Mg4Zr2As2O13 (space group P1) by ML-HSE06 → estimated band gap 5.22 eV
Ti2AgZn3 (space group P63/mmc) by ML-HSE06 → estimated band gap 0.00 eV
Ga2Sn2Se5 (space group #33) by ML-HSE06 → estimated band gap 1.87 eV
RbNaHfGeO5 (space group P21) by ML-HSE06 → estimated band gap 5.30 eV
YCCl (space group #12) by ML-HSE06 → estimated band gap 0.00 eV
Tl3BS3 (space group #176) by ML-HSE06 → estimated band gap 1.74 eV
Rb3As2Te4 (space group C2/c) by ML-HSE06 → estimated band gap 1.00 eV
TiGe (space group #198) by ML-HSE06 → estimated band gap 0.00 eV